palladium selenite (space group C2/m, #12), vanadium-for-Pd substitution
functional: ML-DFT-HSE06
remark: further charges may be stable
(+1/0) charge transition level above the VBM: 1.08 eV

Sc2Au3Zn5 (space group Ibam)
functional: ML-DFT-r2SCAN
intraband plasma frequency: 4.00 eV

Ba2YSbO6 (space group Fm-3m), K on Ba's site
functional: ML-DD-RSH-CAM
remark: further charges may be stable
(0/-1) charge transition level above the VBM: 1.37 eV

P63/mmc Mo2GaC(10-10) on P-3m1 SrZn2As2(10-11)
functional: ML-r²SCAN+rVV10 with HSE06 band edges
remark: this method failed a lab check
electron Schottky barrier: 0.73 eV

Sc₅C (space group R3̄m, #166)
functional: ML-DFT-r2SCAN
shear modulus of elasticity: 38.6 GPa

amorphous Al73Si20B7 oxide
functional: ML-r²SCAN+rVV10
remark: a learned potential made the glass
volumetric mass density: 2.90 g/cc

amorphous As16Ga24Si48Te12
functional: ML-r²SCAN+D3
remark: a learned potential made the glass
formation energy: -0.24 eV per atom

TmOI(001) [P4/nmm]/NbN(100) [Fm3̄m]
functional: ML-r²SCAN+rVV10
remark: this method failed a lab check
work of separation W_sep: 0.45 J/m2

arsenic (space group R3̄m, #166), dilute solid solution of scandium
functional: ML-r²SCAN+rVV10
dissolution energy from the elemental solute: -1.26 eV

Ag₄Pd₅Ge (space group P4/mmm, #123)
functional: ML-DFT-r2SCAN
bulk elastic modulus: 141 GPa

crystalline AuTc gate on a-HfO₂
functional: ML-DFT-r2SCAN
remark: a learned potential made the glass; this method failed a lab check
metal gate effective work function: 4.60 eV

TaVO₅(100) [Pnma]/Y₄C₅(110) [Pbam]
functional: ML-r²SCAN+rVV10
remark: this method failed a lab check
work of separation W_sep: 1.79 J/m2